Estimates for ideal, clean interfaces

ML-estimated r²SCAN+rVV10 run on cubic iron rhodium (110)/bcc niobium(110) stack finished: W_sep = 4.15 J/m²
ML-estimated r²SCAN+rVV10 run on P-421c Pd4S(100) on Pm-3n V3Ge(111) finished: W_sep = 4.52 J/m²
ML-estimated r²SCAN+rVV10 run on perovskite yttrium scandate (001)/orthorhombic indium monosulfide (100) stack finished: W_sep = 1.12 J/m²
ML-estimated r²SCAN+rVV10 run on orthorhombic Ru5Si3(010)/cubic V3Sn(100) stack finished: W_sep = 4.24 J/m²
ML-estimated r²SCAN+rVV10 run on cubic YPt3(110)/cubic magnesium aluminate (110) stack (remark: this method failed a lab check: work of separation) finished: W_sep = 1.8 J/m²
ML-estimated r²SCAN+rVV10 run on Fm-3m Al(100) on Pnma TaVO5(101) (remark: this method failed a lab check: work of separation) finished: W_sep = 1.09 J/m²
ML-estimated r²SCAN+rVV10 run on Cmcm Zr3AlN(021) on Fm-3m Co(100) finished: W_sep = 4.22 J/m²
ML-estimated r²SCAN+rVV10 run on P-3m1 HfSe2(0001) on Fm-3m K2PdCl6(111) finished: W_sep = 0.21 J/m²
ML-estimated r²SCAN+rVV10 run on Pm-3m ScPd3(100) on I4/mmm TaNi2(112) finished: W_sep = 4.09 J/m²
ML-estimated r²SCAN+rVV10 run on hexagonal palladium monotelluride (0001)/1T-PdTe2(0001) stack finished: W_sep = 1.81 J/m²
ML-estimated r²SCAN+rVV10 run on hexagonal palladium silicide (10-10)/cubic TiRu(110) stack finished: W_sep = 4.07 J/m²
ML-estimated r²SCAN+rVV10 run on Pm-3m BaNbO3(100) on P63/mmc PtSn(10-10) finished: W_sep = 1.33 J/m²
ML-estimated r²SCAN+rVV10 run on tetragonal zirconium monosulfide (001)/trigonal magnesium iodide (01-11) stack (remark: this method failed a lab check: work of separation) finished: W_sep = 0.31 J/m²
ML-estimated r²SCAN+rVV10 run on tetragonal zirconium trialuminide (001)/L12 VIr3(111) stack finished: W_sep = 4.71 J/m²
ML-estimated r²SCAN+rVV10 run on cubic Co2MnSi(111)/cubic Mo3Ga(111) stack finished: W_sep = 5.42 J/m²
ML-estimated r²SCAN+rVV10 run on Fm-3m CaF2(110) on Pm-3m BaSnO3(100) finished: W_sep = 0.89 J/m²
ML-estimated r²SCAN+rVV10 run on wurtz-kesterite Ag2ZnSiS4(010)/monoclinic zirconia(111) stack finished: W_sep = 0.78 J/m²
ML-estimated r²SCAN+rVV10 run on antifluorite diiridium phosphide (110)/tetragonal tetrapalladium sulfide (100) stack finished: W_sep = 3.45 J/m²
ML-estimated r²SCAN+rVV10 run on rhombohedral PdCoO2(0001)/chalcopyrite CuBS2(103) stack (remark: this method failed a lab check: work of separation) finished: W_sep = 2.35 J/m²
ML-estimated r²SCAN+rVV10 run on delafossite PtCoO2(01-12)/cubic LaMg2(110) stack finished: W_sep = 3.14 J/m²
ML-estimated r²SCAN+rVV10 run on hexagonal Ta3AlC2(0001)/cubic PtSn2(110) stack finished: W_sep = 3.1 J/m²
ML-estimated r²SCAN+rVV10 run on cubic PtAl(110)/cubic osmium monosilicide (110) stack (remark: this method failed a lab check: work of separation) finished: W_sep = 4.57 J/m²
ML-estimated r²SCAN+rVV10 run on cubic Laves phase YNi2(110)/tetragonal tantalum dioxide (100) stack finished: W_sep = 2.39 J/m²
ML-estimated r²SCAN+rVV10 run on monoclinic Pt3Si(110)/hexagonal thulium(0001) stack finished: W_sep = 4.68 J/m²